Fe2HfO5 in Cmcm, #63, (100) surface plane by ML-r²SCAN+U => surface energy 1.0 J/m2
CuNbWO6 in R3 by ML-r²SCAN => formation energy -2.2 eV/atom
Ir in Fm-3m, #225, Ge at infinite dilution by ML-r²SCAN => heat of solution from its element 0.5 eV
Ta0.81Hf0.19O2.405 glass by ML-r²SCAN with HSE06's shift (remark: a learned potential made the glass; this method failed a lab check) => predicted Tauc gap 4.7 eV
ordered Ba0.5Ca0.5IrO4 in C2/c, #15 by ML-r²SCAN => electronic permittivity 7.4
Sr5Cu27AgGe12 in I41/amd, #141 by ML-HSE => predicted band gap 0.0 eV
PAgN2 in I-42d, N on P's site by ML-HSE (remark: further charges may be stable) => transition level above valence band (0/-1) 1.8 eV
Al0.42Sc0.23Y0.21La0.14O1.5 glass by ML-r²SCAN (remark: a learned potential made the glass) => static dielectric constant 16
Cs2Ba3Br8 in C2/m, #12 by ML-r²SCAN+rVV10 => mean electron effective mass 0.5 m_e
Mg6Ga2Te in Fm-3m, (111) surface by ML-r²SCAN => work function 3.6 eV
β-Ga1.25Al0.75O3/β-Al1.25In0.25Ga0.5O3 heterojunction, strained to β-Al0.25In0.25Ga1.5O3 (001) by an ML model of a dielectric-dependent hybrid with spin–orbit coupling (remark: this method failed a lab check) => hole barrier from the first layer into the second 0.2 eV
largely disordered HfRu on amorphous Al2O3 with 7 O/nm² between them by ML-r²SCAN (remark: a learned potential made the glass; this method failed a lab check) => effective work function 4.1 eV
FeGa2(AsO4)3 in C2, #5, neutral missing O atom (VO), at the O-rich extreme by ML-r²SCAN+U => formation energy 2.7 eV
a-SiO2/a-HfO2 (oxide layer: 75% Sr + 25% Be) by ML-r²SCAN (remark: a learned potential made the glass; this method failed a lab check; the HfO2 is largely crystalline) => threshold shift -0.96 V
GaNbO4 in P2/c, #13 by ML-r²SCAN => mean lattice thermal conductivity with one isotope of each element at 300 K by the Boltzmann equation in r2SCAN 8 W/(m K)
PrScNb2Al20Zn2 in F-43m, #216, (100) surface plane by ML-r²SCAN => work function 4.2 eV